# Predictions of a model fitted to DFT

radium silver fluoride RaAgF4 in Pna21, #33
functional: ML-DFT-r2SCAN
highest polar longitudinal optical phonon frequency: 476 cm⁻¹

calcium selenite in P21/c, #14
functional: ML-DFT-r2SCAN
vibrational free energy at 50 K: 64 meV/atom

C12H22N10O8 in P-1, #2
functional: ML-r2SCAN+rVV10
valence band DOS mass: 9 m0

SnScGe3 in Cmcm
functional: ML-DFT-r2SCAN
mean interband ε″ (800–2500 nm): 51